These calculated values have been blurred a little, so none is exact

When diffusion of the Mn$_\text{Ta}$-V$_\text{Ta}$ complex in bcc elemental tantalum is calculated with approximate r2SCAN, the ΔE$_{m}$ for 3D migration is 1.02 eV. When diffusion of the Al$_\text{C}$-V$_\text{C}$ complex in diamond-cubic carbon (q = -2, unpaired electrons: 1) is calculated with approximate r2SCAN (remark: The r2SCAN search in the smaller supercell gave a path whose top lies 0.2 eV above this path's highest saddle in that same cell), the ΔE$_{m}$ for 3D migration is 7.36 eV. We ran approximate r2SCAN on interstitial Hf diffusion in zinc-blende ZnSe (q = +2) and found that its ΔE$_{m}$ for 3D migration is 0.51 eV. We ran approximate r2SCAN on interstitial vanadium diffusion in zinc-blende indium monophosphide (q = +3, unpaired electrons: 2) (remark: The program warned of excitonic_instability at the lowest form or on the highest hop, so an electronic state may not be the lowest) and found that its ΔE$_{m}$ for 3D migration is 1.19 eV.